ordered PbSe0.2S0.8 in No. 156 | ML-r2SCAN shifted to the HSE06 gap | birefringence Δn at long wavelengths 0.035
La2CoPbO6 in P21/c | ML-r2SCAN+U shifted to the HSE06 gap | birefringence Δn at long wavelengths 0.045
NiPb3Sn2(PO4)6 in P1 | ML-r2SCAN+U shifted to the HSE06 gap | birefringence Δn at long wavelengths 0.043
WLaO3 in No. 74 | ML-r2SCAN+U shifted to the HSE06 gap | birefringence Δn at long wavelengths 0.068
SnAg2SrO4 in No. 23 | ML-r2SCAN shifted to the HSE06 gap | birefringence Δn at long wavelengths 0.085
T-TaGdO4 | ML-r2SCAN shifted to the HSE06 gap | birefringence Δn at long wavelengths 0.066
Gd4Si3Te12 in R3c | ML-r2SCAN shifted to the HSE06 gap | birefringence Δn at long wavelengths 0.028
BSb3Se3S3 in No. 1 | ML-r2SCAN+rVV10 shifted to the HSE06 gap | birefringence Δn at long wavelengths 0.56
Si24Sn2PBrO51 in P-1 | ML-r2SCAN shifted to the HSE06 gap | birefringence Δn at long wavelengths 0.0217
GaCa3P3 in No. 62 | ML-r2SCAN shifted to the HSE06 gap | birefringence Δn at long wavelengths 0.064
KGaUBr6 in P-31c | ML-r2SCAN+U+rVV10 shifted to the HSE06 gap | birefringence Δn at long wavelengths 0.051
ZnSc2RaTeSe4 in No. 82 | ML-r2SCAN+rVV10 shifted to the HSE06 gap | birefringence Δn at long wavelengths 0.080
NiCaB14 in No. 74 | ML-r2SCAN shifted to the HSE06 gap | birefringence Δn at long wavelengths 0.190
ZnNiGeO(PO4)2 in Cmmm | ML-r2SCAN+U shifted to the HSE06 gap | birefringence Δn at long wavelengths 0.041
C16H14O4S2 in No. 7 | ML-r2SCAN+rVV10 shifted to the HSE06 gap | birefringence Δn at long wavelengths 0.27
SmRbO2 in No. 194 | ML-r2SCAN shifted to the HSE06 gap | birefringence Δn at long wavelengths 0.067
FeNiRbBr6 in No. 149 | ML-r2SCAN+U+rVV10 shifted to the HSE06 gap | birefringence Δn at long wavelengths 0.062
LiCoPO5H in No. 2 | ML-r2SCAN+U shifted to the HSE06 gap | birefringence Δn at long wavelengths 0.084
PrCeH2Br4 in No. 187 | ML-r2SCAN+rVV10 shifted to the HSE06 gap | birefringence Δn at long wavelengths 0.066
Li2CdCeSe4 in P2/m | ML-r2SCAN shifted to the HSE06 gap | birefringence Δn at long wavelengths 0.227
C18H42Ga4O4 in No. 2 | ML-r2SCAN+rVV10 shifted to the HSE06 gap | birefringence Δn at long wavelengths 0.036
WLa2CaO7 in No. 14 | ML-r2SCAN shifted to the HSE06 gap | birefringence Δn at long wavelengths 0.042
C3H18N3Cs3O9Se3 in P-1 | ML-r2SCAN+rVV10 shifted to the HSE06 gap | birefringence Δn at long wavelengths 0.102
ordered Cs0.25Rb0.75Br in No. 65 | ML-r2SCAN+rVV10 shifted to the HSE06 gap | birefringence Δn at long wavelengths 0.0010